* C20H28SrNa2O26 [C2/m, No. 12]: ML-r²SCAN+rVV10 shifted to the HSE06 gap birefringence in the long-wavelength limit 0.3
* Sc3Cr9Si4 [Pm, No. 6]: ML-DFT-r2SCAN resistivity × MFP, worst axis 85 ×10⁻¹⁶ Ω m²
* RaSeF6 [R-3]: ML-r²SCAN+SOC valence-band spin-splitting constant 0.000 eV Å
* BaPdIn6 [P4/mmm, No. 123]: ML-DFT-r2SCAN R(450 nm) 63 %